formula	symmetry	case	method	remark	acceptor ionization energy (0/-) [eV]
Zn3S4	Fdd2	Sn substitutional on S	ML-r2SCAN+rVV10 with HSE06 band edges	further charges may be stable	1.89
Cu2MgSiS4	Pmn2_1	Cl substitutional on S	ML-DD-RSH-CAM	further charges may be stable	2.76